Estimates for ideal, clean interfaces

ML-estimated r2SCAN+rVV10 run on cubic YP (100)/cubic Cu3TaS4 (100) (remark: this method failed a lab check: work of separation) finished: work of separation per unit area = 1.1 J/m²
ML-estimated r2SCAN+rVV10 run on monoclinic Ta6S (100)/SiC (110) [F-43m] (remark: this method failed a lab check: work of separation) finished: work of separation per unit area = 3.4 J/m²
ML-estimated r2SCAN+rVV10 run on cubic FeRh (110)/cubic InP (110) (remark: this method failed a lab check: work of separation) finished: work of separation per unit area = 2.1 J/m²
ML-estimated r2SCAN+rVV10 run on P4/mmm FeNi(001) on C2/m Nb2Se(001) finished: work of separation per unit area = 2.2 J/m²
ML-estimated r2SCAN+rVV10 run on hexagonal WN (10-10)/orthorhombic LaAsTe (001) (remark: this method failed a lab check: work of separation) finished: work of separation per unit area = 1 J/m²
ML-estimated r2SCAN+rVV10 run on Fm-3m CaS(100) on R-3m NaErS2(0001) finished: work of separation per unit area = 0.3 J/m²
ML-estimated r2SCAN+rVV10 run on cubic MgCu2 (100)/cubic Cr (110) finished: work of separation per unit area = 3.2 J/m²
ML-estimated r2SCAN+rVV10 run on P-3m1 PtTe2(0001) on Fd-3m ZnGa2O4(111) (remark: this method failed a lab check: work of separation) finished: work of separation per unit area = 0.8 J/m²
ML-estimated r2SCAN+rVV10 run on Cmcm Sr3Sn2O7(100) on P43212 Cu2S(101) finished: work of separation per unit area = 0.8 J/m²
ML-estimated r2SCAN+rVV10 run on tetragonal In (110)/trigonal BaZnO2 (01-12) (remark: this method failed a lab check: work of separation) finished: work of separation per unit area = 0.9 J/m²
ML-estimated r2SCAN+rVV10 run on Fm-3m Th(100) on P21/m TaSe3(10-2) finished: work of separation per unit area = 2.8 J/m²
ML-estimated r2SCAN+rVV10 run on cubic TaN (100)/hexagonal LiO (10-10) (remark: this method failed a lab check: work of separation) finished: work of separation per unit area = 4.5 J/m²
ML-estimated r2SCAN+rVV10 run on Sb (0001)/Ti-terminated 211 MAX-structured Ti2SC (0001) (remark: this method has passed no lab check, and failed one on pairs that react) finished: interface separation energy = 2.3 J/m²
ML-estimated r2SCAN+rVV10 run on cubic DyH2 (111)/cubic TmIn3 (100) finished: work of separation per unit area = 1.5 J/m²
ML-estimated r2SCAN+rVV10 run on cubic NaBr (110)/monoclinic BaBiO3 (111) finished: work of separation per unit area = 0.6 J/m²
ML-estimated r2SCAN+rVV10 run on hexagonal NbB2 (10-11)/cubic RuSi (100) (remark: this method failed a lab check: work of separation) finished: work of separation per unit area = 3.4 J/m²
ML-estimated r2SCAN+rVV10 run on tetragonal InGaAs2 (112) [zincblende (110)]/cubic ZnSe (110) finished: work of separation per unit area = 1.2 J/m²
ML-estimated r2SCAN+rVV10 run on rhombohedral CsICl2 (01-12)/rhombohedral RbLuS2 (0001) finished: work of separation per unit area = 0.2 J/m²
ML-estimated r2SCAN+rVV10 run on cubic K (110)/SiC (110) [F-43m] (remark: this method failed a lab check: work of separation) finished: work of separation per unit area = 1.1 J/m²
ML-estimated r2SCAN+rVV10 run on P-6m2 MoP(10-11) on Pnma Nb2C(100) finished: work of separation per unit area = 3.8 J/m²
ML-estimated r2SCAN+rVV10 run on cubic ScPt3 (100)/monoclinic CuAl (10-1) finished: work of separation per unit area = 4.4 J/m²
ML-estimated r2SCAN+rVV10 run on Cmce LaOS(111) on P4/nmm PbClF(001) finished: work of separation per unit area = 0.4 J/m²
ML-estimated r2SCAN+rVV10 run on rhombohedral PtTe (0001)/hexagonal BaAg5 (0001) finished: work of separation per unit area = 1.1 J/m²
ML-estimated r2SCAN+rVV10 run on orthorhombic Nb2C (011)/cubic NbN (100) finished: work of separation per unit area = 2.3 J/m²